Compound; Symmetry; System; Functional; Remark; Result
GeAsSe; P-1, no. 2; -; ML-HSE06; -; electronic permittivity 9
Al(111) in contact with Ti-terminated TiB₂(0001); -; -; ML-r²SCAN+rVV10; this method failed a lab check; work of separation 4.0 J/m²
Re₃Zr–amorphous ZrO₂ interface; -; -; ML-r2SCAN; a learned potential made the glass; unrelaxed work of separation 3.6 J/m²
amorphous Si81Sr19 oxynitride with 14% N; -; -; ML-r2SCAN; a learned potential made the glass; estimated gap with tail states 3.7 eV
amorphous 47Bi₂O₃–23.9Nb₂O₅–29.1SiO₂ (mol%); -; -; ML-r²SCAN+rVV10; a learned potential made the glass; formation energy -2.2 eV/atom
a-Ge₇Si₈₂S₁₁; -; -; ML-HSE06; a learned potential made the glass; estimated gap without tail states 2.0 eV
InAl₈(NbO₄)₉; C2, no. 5; neutral oxygen vacancy, O-rich conditions; ML-r²SCAN+U; -; formation energy 4.6 eV
1L-HfSe₂ on a Nb₂CS₂ electrode; -; -; ML-r²SCAN+rVV10 with HSE06 band edges; this method failed a lab check; electron barrier 0.9 eV
LaRuZn; Pnma; -; ML-r2SCAN; -; formation energy -0.3 eV/atom
BaZr₃V₇Sb₁₈; P-3m1, no. 164; -; ML-r2SCAN; -; bulk modulus 66 GPa
LaGeAlO₅; P3₁, no. 144; -; ML-r2SCAN; -; electronic permittivity 3.4
film of amorphous Sn₂Tm₂O₇ on 4H-SiC; -; -; ML-r²SCAN with hybrid band edges; "a learned potential made the glass; this method failed a lab check; 4f levels left out"; electron barrier -1.1 eV
amorphous SiO₂–HfO₂ dielectric stack incorporating an interlayer of silver oxide; -; -; ML-r2SCAN; "a learned potential made the glass; this method failed a lab check; the HfO2 is largely crystalline"; threshold shift -0.95 V
SmNiCu; Amm2, no. 38; -; ML-r2SCAN; -; formation energy -0.3 eV/atom
MgVNiO₄; C2, no. 5; -; ML-r²SCAN+rVV10; -; formation energy -2.3 eV/atom
Zr₃CuN; Cmcm, no. 63; -; ML-HSE06; -; estimated band gap 0.0 eV